1. Ti3SnRu4O16 (space group #8): ML-r²SCAN+U shear modulus 94 GPa